Throughout this document, values are a machine-learned model's estimates of what the named functional would produce, not calculations or measurements. Some random noise has been added.

The short answer is that the ML-predicted r2SCAN segregation energy (final minus initial energy as the dopant leaves the semiconductor interior for the best interface site) for substitutional Sn on the Si site at the interface of SiGe(110) with an overlayer of RhSi (remark: an idealized interface) is -0.1 eV.
In ML-predicted r2SCAN, the relaxed interfacial work of separation associated with Ru(0001) on ZrO2(-111) (baddeleyite structure) with a sheet density of 1.1e15 F atoms per cm² between them (remark: not checked against measurements) is 1.05 J/m2.
According to ML-predicted HSE06, the binding energy (cost of moving the two defects far apart, all species neutral) for the nearest-neighbour configuration of the C-on-O substitution and one C atom in place of a host O atom in rock-salt MgO equals 1.6 eV.
Here the interstitial-to-cluster binding energy for the Na interstitial attached to a cluster of four Mg substituted next to a vacancy in germanium (remark: all defects neutral) is given by ML-predicted HSE06 as 1.4 eV.
Checked the ML-predicted HSE06 complex binding energy (sum of the two neutral formation energies minus that of the neutral pair) for the Mg_Mo substitutional defect with an extra Na atom on the monolayer as its nearest neighbour in monolayer MoS2 and got 2.33 eV.
As for the GdSi/Ge(110) heterointerface hosting a substitutional S atom (remark: an idealized interface), the segregation energy (minimum dopant energy over interface sites minus its energy within the semiconductor) with ML-predicted r2SCAN comes out at about -5.3 eV.
The entry for C on a host lattice site at the interface of Nb3Ge on SiGe(110) (remark: an idealized interface) records the ML-predicted r2SCAN dopant segregation energy as -1.7 eV.
We report the ML-predicted HSE06 defect binding energy (pair and separate parts all uncharged, positive means bound) for the Si-on-Te substitution with Y substituting for Cd as its nearest neighbour in CdTe (F-43m) as 0.9 eV.
Result for the nearest-neighbour pair of Br occupying one Ge site and O substituting for Si in SiGe, ordered as zinc blende (the real alloy is random) (remark: all defects neutral), ML-predicted HSE06 level, pair binding energy: 3.0 eV.
The ML-predicted HSE06 data give the defect-defect binding energy for the nearest-neighbour pair of a vacancy on the P sublattice and one Si atom in place of a host Ga atom in zinc-blende GaP (remark: all defects neutral) as 0.56 eV.
